Surrogate-model predictions

formula & functional & remark & result \\
\hline
RbTmS$_2$(10-14) (R-3m) with a ZnSe$_2$(110) (Pa-3) overlayer & estimated r2SCAN+rVV10 & - & work per unit area to separate the interface into two free surfaces 0.58 J/m2 \\
Ta$_2$Ni(110) (I4/mcm) with a Ti$_3$Al(0001) (P6$_3$/mmc) overlayer & estimated r2SCAN+rVV10 & - & work per unit area to separate the interface into two free surfaces 5.04 J/m2 \\
P-6m2 ZrTe(10-11) on P-31m CaSb2O6(10-11) & estimated r2SCAN+rVV10 & this method failed a lab check: work of separation & work per unit area to separate the interface into two free surfaces 3.26 J/m2 \\
La$_2$BiO$_2$(101) (I4/mmm) with a VIr$_3$(100) (Pm-3m) overlayer & estimated r2SCAN+rVV10 & - & work per unit area to separate the interface into two free surfaces 2.77 J/m2 \\
Si(111) (Fd-3m) with a Zr$_2$Ni(110) (I4/mcm) overlayer & estimated r2SCAN+rVV10 & this method failed a lab check: work of separation & work per unit area to separate the interface into two free surfaces 3.88 J/m2 \\
HoRh(111) (Pm-3m) with an Ac(100) (Fm-3m) overlayer & estimated r2SCAN+rVV10 & - & work per unit area to separate the interface into two free surfaces 2.74 J/m2 \\
ThNi$_2$(0001) (P6/mmm) with a CoGe(100) (C2/m) overlayer & estimated r2SCAN+rVV10 & - & work per unit area to separate the interface into two free surfaces 4 J/m2 \\
BaTiO$_3$(100) (Amm2) with a KNiF$_3$(100) (Pm-3m) overlayer & estimated r2SCAN+rVV10 & - & work per unit area to separate the interface into two free surfaces 2 J/m2 \\
I4/mmm MoSi2(001) on Fd-3m LuRh2(100) & estimated r2SCAN+rVV10 & - & work per unit area to separate the interface into two free surfaces 4.17 J/m2 \\
P6222 NbSi2(0001) on P63/mmc WB2(0001) & estimated r2SCAN+rVV10 & - & work per unit area to separate the interface into two free surfaces 5.24 J/m2 \\
Ru(0001) (P6$_3$/mmc) with a TiAl(101) (P4/mmm) overlayer & estimated r2SCAN+rVV10 & - & work per unit area to separate the interface into two free surfaces 4.94 J/m2 \\
Bi$_2$Ru$_2$O$_7$(100) (Fd-3m) with a Cu(110) (Fm-3m) overlayer & estimated r2SCAN+rVV10 & - & work per unit area to separate the interface into two free surfaces 1.99 J/m2 \\
R-3m MoB2(10-14) on Fm-3m Fe3Si(100) & estimated r2SCAN+rVV10 & - & work per unit area to separate the interface into two free surfaces 4.25 J/m2 \\
TaO$_2$(100) (P4$_2$/mnm) with an YCu$_5$(10-10) (P6/mmm) overlayer & estimated r2SCAN+rVV10 & - & work per unit area to separate the interface into two free surfaces 2.15 J/m2 \\
TlAlF$_4$(001) (P4/mmm) with an Ir$_2$Si(010) (Pnma) overlayer & estimated r2SCAN+rVV10 & this method failed a lab check: work of separation & work per unit area to separate the interface into two free surfaces 0.44 J/m2 \\
LaCuO$_2$(11-20) (R-3m) with a Nb$_2$AlC(0001) (P6$_3$/mmc) overlayer & estimated r2SCAN+rVV10 & this method failed a lab check: work of separation & work per unit area to separate the interface into two free surfaces 1.81 J/m2 \\
ZnGeN$_2$(100) (Pna2$_1$) with an AlN(0001)B (P6$_3$mc) overlayer & estimated r2SCAN+rVV10 & - & work per unit area to separate the interface into two free surfaces 3.17 J/m2 \\
Ir$_2$P(110) (Fm-3m) with a SrNbO$_3$(010) (Pnma) overlayer & estimated r2SCAN+rVV10 & - & work per unit area to separate the interface into two free surfaces 2.45 J/m2 \\
Cr$_3$C$_2$(100) (Pnma) with a LaCu$_2$(10-10) (P6/mmm) overlayer & estimated r2SCAN+rVV10 & - & work per unit area to separate the interface into two free surfaces 3.21 J/m2 \\
HfGeO$_4$(001) (scheelite type) with a Ga(010) overlayer & estimated r2SCAN+rVV10 & this method failed a lab check: a work of adhesion's change between two substrates & reversible work per unit area to separate the interface into two free surfaces 0.71 J/m2 \\
Ti$_3$AlC$_2$(0001) (P6$_3$/mmc) with a VIr$_3$(100) (Pm-3m) overlayer & estimated r2SCAN+rVV10 & - & work per unit area to separate the interface into two free surfaces 6.26 J/m2 \\
R-3m PdCoO2(01-12) on Cmc21 Ag2GeS3(100) & estimated r2SCAN+rVV10 & this method failed a lab check: work of separation & work per unit area to separate the interface into two free surfaces 0.74 J/m2 \\
SrTe(100) (Fm-3m) with a LiI(100) (Fm-3m) overlayer & estimated r2SCAN+rVV10 & - & work per unit area to separate the interface into two free surfaces 0.27 J/m2 \\
P42/n Zr3Si(100) on Pm-3m LaSn3(100) & estimated r2SCAN+rVV10 & - & work per unit area to separate the interface into two free surfaces 2.66 J/m2 \\
Cu$_2$CdSiTe$_4$(110) (I-42m) with a NbFeSb(110) (F-43m) overlayer & estimated r2SCAN+rVV10 & - & work per unit area to separate the interface into two free surfaces 1.63 J/m2 \\
TaNi$_2$(110) (I4/mmm) with a ScGe(010) (Cmcm) overlayer & estimated r2SCAN+rVV10 & - & work per unit area to separate the interface into two free surfaces 3.2 J/m2 \\
I4/mmm Ba2ZnN2(001) on R-3m Cs2O(0001) & estimated r2SCAN+rVV10 & - & work per unit area to separate the interface into two free surfaces 0.24 J/m2 \\
LiPb(10-11) (R-3m) with a ZrPtGe(100) (Pnma) overlayer & estimated r2SCAN+rVV10 & - & work per unit area to separate the interface into two free surfaces 2.36 J/m2 \\
GaPO$_4$(0001) (P3$_1$21) with a LiNbO$_2$(0001) (P6$_3$/mmc) overlayer & estimated r2SCAN+rVV10 & - & work per unit area to separate the interface into two free surfaces 1.86 J/m2 \\
R-3m CaCN2(01-12) on F-43m ZnS(100) & estimated r2SCAN+rVV10 & - & work per unit area to separate the interface into two free surfaces 0.75 J/m2 \\
Lu$_2$SiO$_5$(10-1) (C2/c) with a RuO$_2$(110) (P4$_2$/mnm) overlayer & estimated r2SCAN+rVV10 & this method failed a lab check: work of separation & work per unit area to separate the interface into two free surfaces 1.32 J/m2 \\
Hf$_3$AlN(010) (Cmcm) with a Ni$_3$Ge(111) (Pm-3m) overlayer & estimated r2SCAN+rVV10 & - & work per unit area to separate the interface into two free surfaces 4.41 J/m2 \\